Estimated by a model fitted to DFT

formula; functional; remark; ideal work of separation (W_sep) [J/m2]
B2 ThTe(110)/cubic Fe4N(111) junction; surrogate r2SCAN+rVV10; -; 2.7
P42/mnm IrO2(110) on Pnnm PtO2(010); surrogate r2SCAN+rVV10; this method failed a lab check: work of separation; 1.3
P4/mmm TaRu(101) on Pnma PbCl2(100); surrogate r2SCAN+rVV10; this method failed a lab check: work of separation; 1.4
γ-Ni(100)/cubic ZrC(100) junction; surrogate r2SCAN+rVV10; -; 3.1